Surrogate-model predictions

diamond (C), O occupying one C site paired with a single Fe interstitial at nearest-neighbour distance by ML-HSE06 => neutral binding energy 4.48 eV
zircon, ZrSiO4, Be on Zr's site next to F on O's site by surrogate HSE06 (remark: shallow levels aren't counted) => thermodynamic charge transition level (0/-1) from the valence band 0.9 eV
α-quartz SiO2, Be at an interstitial site with Sn occupying one Si site as its nearest neighbour by ML-predicted HSE06 => energy released by the reaction Sn_Si(0) + Be_i(+1) → Sn_Si–Be_i(+1) 2.49 eV
4H-SiC (P63mc), complex of a Bi atom occupying a Si site and Ti substituting for C by ML-predicted HSE06 (remark: shallow levels aren't counted) => transition level above valence band (+1/0) 2.35 eV
diamond-cubic Ge (Fd-3m), nearest-neighbour configuration of Sb at a site normally held by Ge and one Se atom in place of a host Ge atom by ML-estimated HSE06 (remark: shallow levels aren't counted) => transition level above valence band (+3/+2) 0.17 eV
monoclinic ZrO2, H atom at an interstitial site beside As in place of one O atom by ML-HSE06 (remark: shallow levels aren't counted) => transition level above valence band (+4/+2) 1.9 eV
ferroelectric orthorhombic HfO2, B_Hf-P_Hf complex by estimated HSE06 => reaction energy gain for B_Hf(-1) + P_Hf(-3) → B_Hf–P_Hf(-4) 0.54 eV
diamond cubic Si, Pd on Si's site next to interstitial C by ML-estimated HSE06 (remark: shallow levels aren't counted) => thermodynamic 0/-1 level above the valence band 0.75 eV